Values estimated by a neural network for real and hypothetical materials:

With ML-DFT-r2SCAN, we obtain for CoNi15Al4 in P4/mmm a plasma frequency of 3.56 eV.
With ML-DFT-HSE06, we obtain for Al on Te's site in LiAlTe2 in I-42d (remark: further charges may be stable) a transition level above valence band (0/-1) of 2.08 eV.
Calculations on P42/ncm AuI(001) on Fd-3m Si(110) with ML-r2SCAN+rVV10 with HSE06 band edges yield a valence offset (film less substrate) of -0.05 eV.
With ML-r2SCAN+rVV10, we obtain for CaPbS2 in Fd-3m an estimated band gap of 2.34 eV.